Machine-learning estimates, not calculations

[surrogate r2SCAN+rVV10] CaO(100) with a Si2CN4(100) overlayer: work of separation = 1.65 J/m²
[surrogate r2SCAN+rVV10] RuAl2(001) with a PrPt2(111) overlayer (remark: this method failed a lab check: work of separation): work of separation = 3.06 J/m²
[surrogate r2SCAN+rVV10] InGaAs2(001) [zincblende (100)] with a Hf3Te2(001) overlayer (remark: this method failed a lab check: work of separation): work of separation = 0.36 J/m²
[surrogate r2SCAN+rVV10] SrTiO3(100) with a Cu2CdSnTe4(001) overlayer: work of separation = 0.58 J/m²
[surrogate r2SCAN+rVV10] Ca(001) bonded to ZrSi2(001) (remark: this method has passed no lab check, and failed one on pairs that react): work of separation = 1.62 J/m²
[surrogate r2SCAN+rVV10] TiN(100) with a Hf5Te4(110) overlayer: work of separation = 1.06 J/m²
[surrogate r2SCAN+rVV10] BaZrN2(001) with a Ta2B(211) overlayer (remark: this method failed a lab check: work of separation): work of separation = 1.6 J/m²
[surrogate r2SCAN+rVV10] P-3m1 Ag2BaS2(0001) on P63/m Si3N4(0001): work of separation = 1.55 J/m²
[surrogate r2SCAN+rVV10] I41/amd WB(001) on Fm-3m ScN(100) (remark: this method failed a lab check: work of separation): work of separation = 3.26 J/m²
[surrogate r2SCAN+rVV10] Cu(111) with a TbHg(110) overlayer: work of separation = 2.59 J/m²
[surrogate r2SCAN+rVV10] AlN(11-20) with a HfSi(110) overlayer (remark: this method failed a lab check: work of separation): work of separation = 1.69 J/m²
[surrogate r2SCAN+rVV10] NaNO3(10-11) with a ZnPtF6(01-12) overlayer: work of separation = 0.51 J/m²